Provenance: each value below was estimated by a machine-learned model emulating the named method, and none was calculated or measured. Some random noise has been added.

With ML-predicted HSE06, the complex binding energy (neutral defects, energy released on pairing) for F on O's site next to vanadium on Si's site in α-quartz SiO2 (P3221) is 1.4 eV.
ML-predicted HSE06 puts the binding energy Eb (neutral defects, energy cost of separating the pair) for the complex formed by tantalum incorporated on the silicon sublattice and arsenic incorporated on the silicon sublattice in zincblende Si0.5Ge0.5 (F-43m, No. 216, ordered arrangement of the alloy atoms) at 0.42 eV.
Going by ML-predicted r²SCAN, the solute segregation energy (energy with the dopant at its preferred interface site less that with it in the semiconductor) for an interstitial Mo atom at the boundary between Si(001) and a film of YPt₂ (remark: an idealized interface) should be -2.12 eV.
Evaluating the pairing energy (positive = bound) for neutral pair from neutral constituents for a silicon-site vacancy next to cadmium replacing silicon in zinc-blende Si₀.₅Ge₀.₅ (an ordered alloy) with ML-predicted HSE06 gives 1.9 eV.
Note that the ML-predicted r²SCAN segregation energy (negative when the best interface site is more stable than a site inside the semiconductor) for an interface between NiGa and SiGe(001) containing an extra Fe atom between lattice sites (remark: an idealized interface) is -2.53 eV.
We report the ML-predicted r²SCAN work of separation (relaxed separated slabs minus the joined interface, per unit area, with the impurity on its preferred side) for Co(0001)/TiO₂(101) (rutile structure) with 2.7 C atoms per square nanometre between film and substrate (remark: not checked against measurements) as 1.3 J m⁻².
The ML-predicted r²SCAN functional places the solute segregation energy (energy with the dopant at its preferred interface site less that with it in the semiconductor) for interstitial Pt in the interfacial region of Zr₃Si₂/Ge(110) (remark: an idealized interface) at -2.8 eV.
The ML-predicted r²SCAN result for the interfacial segregation energy of an interstitial Zr atom where ErSb meets Si(110) (remark: an idealized interface) is -2.9 eV.
For reference, the ML-predicted HSE06 binding energy E_b (neutral defects, positive if bound) for Si on O's site next to interstitial Cl in wurtzite BeO (P63mc) is 5.77 eV.
The ML-predicted r²SCAN number for the work of separation (relaxed separated slabs minus the joined interface, per unit area, with the impurity on its preferred side) of the Na(110)-on-LaAlO₃(101̄0) (rhombohedral perovskite type) interface carrying H at a dose of 8.6e14 cm^-2 (remark: not checked against measurements) is 0.9 J m⁻².
For Cu(111) deposited over 8.0 C atoms per square nanometre on HfO₂(1̄11) (baddeleyite structure) (remark: this method failed a lab check: a work of adhesion's change between two substrates), we find the ML-predicted r2SCAN+rVV10 impurity-modified work of separation to be about 0.9 J m⁻².
In the ML-predicted r²SCAN description of the Y₂In (relaxed from COD 1539401)/Si(111) interface with a substitutional Mg atom (remark: an idealized interface), the segregation energy per dopant atom is -3.16 eV.
The ML-predicted r2SCAN+rVV10 data give the relaxed separation work (lower of the values for leaving the impurity on the film or on the substrate) for Fe(110) on Pt-terminated PtCoO₂(0001) (delafossite type) with 1.5e15 atoms/cm² of C trapped beneath the film (remark: this method has passed no lab check, and failed one on pairs that react) as about 4.4 J m⁻².
ML-predicted HSE06 binding energy of the complex (neutral defects, positive means attraction) for the complex formed by Na in an interstitial position and a substitutional P impurity at the W site in 2H-tungsten disulphide: 1.40 eV.
With exchange and correlation described by ML-predicted r²SCAN, the segregation energy (final minus initial energy as the dopant leaves the semiconductor interior for the best interface site) for one Mg atom in place of a host Ge atom where Y meets Ge(001) (remark: an idealized interface) is -1.5 eV.
The ML-predicted r²SCAN number for the work of separation (relaxed separated slabs minus the joined interface, per unit area, with the impurity on its preferred side) of an overlayer of Co(0001) on Y₂SiO₅(1̄11) (X2 oxyorthosilicate type) with 10.6 atoms of S per square nanometre at the buried interface (remark: not checked against measurements) is 0.33 J m⁻².
Our ML-predicted HSE06 estimate of the binding energy (positive if they attract) (between neutral defects) for the P(Se)-Sb(W) associate in 2H-WSe2 is 0.48 eV.
